Machine-learning estimates, not calculations

| Formula | Method | Remark | Result |
|---|---|---|---|
| hexagonal Pd₂Si(101̄0)/triclinic HfZrO₄(101) [baddeleyite (-101)] junction | estimated r2SCAN+rVV10 | this method failed a lab check: work of separation | separation work 1.74 J/m² |
| β′-NbRu(110)/tetragonal LaOF(001) junction | estimated r2SCAN+rVV10 | this method failed a lab check: work of separation | separation work 1.52 J/m² |
| monoclinic NbSe₃(001)/orthorhombic Sr₃GeO(001) junction | estimated r2SCAN+rVV10 | this method failed a lab check: work of separation | separation work 1.47 J/m² |
| tetragonal CuAl₂(211)/rhombohedral Ba₃As₂O₈(0001) junction | estimated r2SCAN+rVV10 | this method failed a lab check: work of separation | separation work 0.48 J/m² |
| orthorhombic Pd₇Se₄(100)/tetragonal HfO₂(100) junction | estimated r2SCAN+rVV10 | this method failed a lab check: work of separation | separation work 1.21 J/m² |
| tetragonal Co₂B(110)/monoclinic Ir₄Si₅(001) junction | estimated r2SCAN+rVV10 | - | separation work 5.06 J/m² |
| orthorhombic CrB(010)/CsCl-type ThTe(111) junction | estimated r2SCAN+rVV10 | - | separation work 2.68 J/m² |
| tetragonal V₃B₂(201)/orthorhombic Ag₂SO₄(011) junction | estimated r2SCAN+rVV10 | this method failed a lab check: work of separation | separation work 2.08 J/m² |
| tetragonal WB(001)/rhombohedral Zr₃O(112̄3) junction | estimated r2SCAN+rVV10 | - | separation work 4.51 J/m² |
| I4/mmm Y2BiO2(103) on P4/mmm FeNi(001) | estimated r2SCAN+rVV10 | - | separation work 1.96 J/m² |
| fcc Pt(110)/rhombohedral RbLuSe₂(101̄4) junction | estimated r2SCAN+rVV10 | this method failed a lab check: work of separation | separation work 1.56 J/m² |
| Imma Zn2SnO4(011) [spinel (111)] on Imma BaPbO3(110) | estimated r2SCAN+rVV10 | - | separation work 1.91 J/m² |
| bcc W(110)/orthorhombic PdP₂O₆(010) junction | estimated r2SCAN+rVV10 | this method failed a lab check: work of separation | separation work 1.41 J/m² |
| antifluorite Ir₂P(100)/rock-salt ThSe(100) junction | estimated r2SCAN+rVV10 | - | separation work 3.88 J/m² |
| P6/mmm VB2(10-12) on P41212 Ti5Si4(101) | estimated r2SCAN+rVV10 | - | separation work 4.06 J/m² |
| Pm-3m HoMg(100) on I4/mmm TiAl3(001) | estimated r2SCAN+rVV10 | - | separation work 2.84 J/m² |
| Pnnm CuSe2(010) on I-4 Ni3P(100) | estimated r2SCAN+rVV10 | - | separation work 1.81 J/m² |
| Ag(111)/CaCO₃(101̄4) | estimated r2SCAN+rVV10 | this method failed a lab check: a work of adhesion's change between two substrates | ideal work of separation (W_sep) 0.53 J/m² |
| I4/mcm Nb5Ge3(110) on P6/mmm YSi2(11-20) | estimated r2SCAN+rVV10 | - | separation work 2.9 J/m² |
| α-Pt₂Si(112)/rhombohedral NiS(022̄1) junction | estimated r2SCAN+rVV10 | - | separation work 1.7 J/m² |
| tetragonal SrNb₄O₆(001)/cubic Fe₃O₄(100) junction | estimated r2SCAN+rVV10 | - | separation work 1.99 J/m² |
| monoclinic YTaO₄(001)/orthorhombic KCuO₂(010) junction | estimated r2SCAN+rVV10 | - | separation work 0.24 J/m² |
| Cmcm VB(010) on C2/m HgCdO2(100) | estimated r2SCAN+rVV10 | this method failed a lab check: work of separation | separation work 3.21 J/m² |
| cubic TiRu(111)/trigonal Sc₂C(0001) junction | estimated r2SCAN+rVV10 | - | separation work 3.48 J/m² |
| orthorhombic W₂C(101)/CrB-type TaB(001) junction | estimated r2SCAN+rVV10 | - | separation work 5.31 J/m² |
| bcc Cr(111)/orthorhombic ZrSi(001) junction | estimated r2SCAN+rVV10 | - | separation work 3.5 J/m² |
| Pnma GeSe(100) on Cmcm InBr(010) | estimated r2SCAN+rVV10 | - | separation work 0.4 J/m² |
| δ-UO₃(100)/cubic Ba₂MgWO₆(100) junction | estimated r2SCAN+rVV10 | - | separation work 2 J/m² |
| P42/mmc PtS(112) on R-3 CaMgC2O6(10-14) | estimated r2SCAN+rVV10 | - | separation work 1.1 J/m² |
| 413 MAX phase AlTi₄N₃(0001)/orthorhombic Cs₂Se₃(110) junction | estimated r2SCAN+rVV10 | this method failed a lab check: work of separation | separation work 1.43 J/m² |
| cubic Mo₃Ge(111)/hexagonal Hf₂S(101̄0) junction | estimated r2SCAN+rVV10 | - | separation work 3.09 J/m² |
| 1T-PtTe₂(0001)/D03 LaMg₃(111) junction | estimated r2SCAN+rVV10 | - | separation work 1.53 J/m² |